- orthorhombic V2OF3 [Imma]: ML-r2SCAN+U elastic constant (C12) 71 GPa
- SrCa3Ge2 [Pmc21]: ML-r²SCAN elastic constant (C12) 23 GPa
- tetragonal Li7Ca10LaAs10 [P4/nmm]: ML-r2SCAN+rVV10 elastic constant (C12) 27 GPa
- tetragonal N4AuGa [P4/mmm]: ML-r²SCAN elastic constant (C12) 46 GPa
- rhombohedral Mn2Pd4InZr [R-3m]: ML-r²SCAN elastic constant (C12) 117 GPa
- monoclinic Mg2Sc9Ga4Pt21 [P2_1]: ML-r²SCAN elastic constant (C12) 134 GPa
- Hf3Tl5 [Cmcm]: ML-r²SCAN elastic constant (C12) 69 GPa
- tetragonal Cu6Ga2SnS8 [P-4m2]: ML-r²SCAN elastic constant (C12) 54 GPa
- monoclinic Sc5Rh [C2/m]: ML-r²SCAN elastic constant (C12) 45 GPa
- triclinic C18H28N2O2 [P-1]: ML-r2SCAN+rVV10 elastic constant (C12) 9 GPa
- Y2RuZnIn [Imm2]: ML-r²SCAN elastic constant (C12) 69 GPa
- monoclinic Tm3S4 [C2/m]: ML-r²SCAN elastic constant (C12) 39 GPa